# Predictions of a model fitted to DFT (not simulated directly)

ML-r²SCAN run on VPd5Au2 [I4/mmm, tetragonal] finished: absorption of a small sphere in water (400 to 700 nm) = 12.7 μm²/μm³
ML-r²SCAN run on Ca6SiGe2O12 [P2_1, monoclinic] finished: largest longitudinal e = 0.66 C/m²
ML-r2SCAN shifted to the HSE06 gap run on RbRaI3 [P-1, triclinic] finished: Abbe number = 25.8
ML-r²SCAN run on Y3AgZn2 [P31m, trigonal] finished: interband ε2 (1.25 eV) = 18.7
ML-r²SCAN run on CaNb2Zn8AgPd6 [P4/mmm, tetragonal] (remark: probably metallic, and in good metals electrons carry most of the heat) finished: minimum lattice thermal conductivity = 0.798 W/(m K)
ML-r²SCAN run on Ca3Y4Sn4 [Immm] finished: permittivity at 633 nm (ε2) = 17.6
ML-r²SCAN run on La3Cu2S6 [I4/mmm] finished: absorption of a small sphere in water (700 to 1350 nm) = 5.40 μm²/μm³
ML-r²SCAN run on CsAlTiO4 [Imm2, orthorhombic] finished: r2SCAN gap without the coupling = 4.77 eV